CdSSeZn [P4̄m2] | ML-r2SCAN | static dielectric constant 9.5